These calculated values have been blurred a little, so none is exact

At the approximate HSE06 level, a nearest-neighbor Sn_Hf–Sr_Hf pair in monoclinic hafnium(IV) oxide (remark: the host may rearrange around Sn_Hf–Sr_Hf(+1); a lower state of Sn_Hf–Sr_Hf(+1) may be missing; the host may rearrange around Sn_Hf–Sr_Hf(0)) shows a (+1/0) defect level above the top of the valence band of 0.23 eV.